# Surrogate-model predictions for possibly hypothetical materials (not calculations)

ordered Ca3SbAs0.5P0.5 (space group P2_1/c), substitutional neodymium impurity at the calcium site (Nd_Ca) by ML-r²SCAN+rVV10 with HSE06 band edges (remark: further charges may be stable; 4f levels left out) → transition level ε(0/+1) measured from the VBM 1.6 eV
CaGa2GeTe3O2 (space group Pnnm), gallium-site vacancy (V_Ga) by ML-HSE06 (remark: further charges may be stable) → transition level ε(0/+1) measured from the VBM 0.2 eV
Li4Ta3NbO12 (space group R3), W on Nb's site by ML-r²SCAN with HSE06 band edges (remark: further charges may be stable) → transition level ε(0/+1) measured from the VBM 4.2 eV
Be3B2As7P (space group C2), phosphorus-site vacancy (V_P) by ML-HSE06 (remark: further charges may be stable) → transition level ε(0/+1) measured from the VBM 0.6 eV
Lu5GaS9 (space group P-1), Pd on Lu's site by ML-HSE06 (remark: further charges may be stable) → transition level ε(0/+1) measured from the VBM 0.4 eV
BeWO4 (beryllium tungstate) (space group I4_1/a), antisite tungsten on the beryllium sublattice (W_Be) by ML-HSE06 (remark: further charges may be stable) → transition level ε(0/+1) measured from the VBM 3.8 eV
Sc3Ge3BiS12 (space group P-1), substitutional antimony impurity at the germanium site (Sb_Ge) by ML-HSE06 (remark: further charges may be stable) → transition level ε(0/+1) measured from the VBM 1.5 eV
strontium zinc oxide (Sr2ZnO3) (space group P-3m1), substitutional lithium impurity at the zinc site (Li_Zn) by ML-HSE06 (remark: further charges may be stable) → transition level ε(0/+1) measured from the VBM 0.5 eV
barium manganese oxide (Ba3MnO4) (space group Cmmm), substitutional scandium impurity at the barium site (Sc_Ba) by ML-r²SCAN with HSE06 band edges (remark: further charges may be stable) → transition level ε(0/+1) measured from the VBM 2.8 eV
CuAlAs2S6 (space group R3), As vacancy by ML-r²SCAN+rVV10 with HSE06 band edges (remark: further charges may be stable) → transition level ε(0/+1) measured from the VBM 1.0 eV
LiNbF6 (lithium hexafluoroniobate) (space group R-3), substitutional sulfur impurity at the fluorine site (S_F) by ML-DD-RSH-CAM (remark: further charges may be stable) → transition level ε(0/+1) measured from the VBM 6.4 eV
ordered Hf0.25Zr0.75O2 (space group I-42m), substitutional iron impurity at the hafnium site (Fe_Hf) by ML-HSE06 (remark: further charges may be stable) → transition level ε(0/+1) measured from the VBM 1.0 eV
GaP (gallium phosphide) (space group P6_3mc), substitutional oxygen impurity at the phosphorus site (O_P) by ML-HSE06 (remark: further charges may be stable) → transition level ε(0/+1) measured from the VBM 1.2 eV
MgCd2Se3 (space group Imm2), Cd on Se's site by ML-DD-RSH-CAM (remark: further charges may be stable) → transition level ε(0/+1) measured from the VBM 2.2 eV
ordered BeGe0.5Si0.5P2 (space group I-4), substitutional indium impurity at the beryllium site (In_Be) by ML-r²SCAN with HSE06 band edges (remark: further charges may be stable) → transition level ε(0/+1) measured from the VBM 1.6 eV
KMgF3 (potassium magnesium fluoride) (space group P6_3/mmc), substitutional holmium impurity at the magnesium site (Ho_Mg) by ML-DD-RSH-CAM (remark: further charges may be stable; 4f levels left out) → transition level ε(0/+1) measured from the VBM 9.0 eV